Machine-learning estimates, not calculations

Task: estimate the ML-predicted r2SCAN+rVV10 result for α-W(110)/scheelite-type SrZnF4(101) (remark: this method failed a lab check: work of separation).
Answer: work of separation W_sep 1.38 J/m2

Q: What does ML-predicted r2SCAN+rVV10 give for cubic ZrRh3(111)/hexagonal La(0001)?
A: The work of separation W_sep is 3.66 J/m2.

Task: estimate the ML-predicted r2SCAN+rVV10 result for tetragonal WSi2(001)/cubic ZnS(110) (remark: this method failed a lab check: work of separation).
Answer: work of separation W_sep 1.26 J/m2

Task: estimate the ML-predicted r2SCAN+rVV10 result for cubic ScAl3(110)/tetragonal CuAu(110).
Answer: work of separation W_sep 2.9 J/m2

Q: What does ML-predicted r2SCAN+rVV10 give for cubic C(100)/tetragonal NiSi3P4(100)?
A: The work of separation W_sep is 2.02 J/m2.

Q: What does ML-predicted r2SCAN+rVV10 give for orthorhombic BiTi8O7(010)/bcc Li(110)?
A: The work of separation W_sep is 1.73 J/m2.

Q: What does ML-predicted r2SCAN+rVV10 give for CsCl-type NdCd(100)/tetragonal Hf3Ge(100)?
A: The work of separation W_sep is 2.99 J/m2.

Task: estimate the ML-predicted r2SCAN+rVV10 result for CuPd(110) on RuO2(110) (rutile structure) (remark: this method has passed no lab check, and failed one on pairs that react).
Answer: work of separation W_sep 1.79 J/m2

Q: What does ML-predicted r2SCAN+rVV10 give for trigonal Ti2O(01-11)/double perovskite Ca3WO6(001) (remark: this method failed a lab check: work of separation)?
A: The work of separation W_sep is 2.42 J/m2.

Q: What does ML-predicted r2SCAN+rVV10 give for rutile RuO2(110)/cubic Fe(110)?
A: The work of separation W_sep is 3.29 J/m2.

Task: estimate the ML-predicted r2SCAN+rVV10 result for hexagonal LaGa2(0001)/cubic LaRu2(100).
Answer: work of separation W_sep 2.9 J/m2

Task: estimate the ML-predicted r2SCAN+rVV10 result for C2/m Ni3Sn4(100) on F-43m GaAs(100) (remark: this method failed a lab check: work of separation).
Answer: work of separation W_sep 1.77 J/m2

Task: estimate the ML-predicted r2SCAN+rVV10 result for trigonal Ni2In3(10-10)/tetragonal ZrH2(101).
Answer: work of separation W_sep 2.02 J/m2

Q: What does ML-predicted r2SCAN+rVV10 give for P63/mmc Pm(0001) on P63/mmc Ta3AlC2(0001)?
A: The work of separation W_sep is 3.4 J/m2.

Q: What does ML-predicted r2SCAN+rVV10 give for orthorhombic YGe3(010)/cubic LaRu2(100)?
A: The work of separation W_sep is 3.69 J/m2.

Task: estimate the ML-predicted r2SCAN+rVV10 result for an Os(0001) coating on Al-terminated Ti2AlC(0001) (remark: this method has passed no lab check, and failed one on pairs that react).
Answer: work of separation W_sep 4.46 J/m2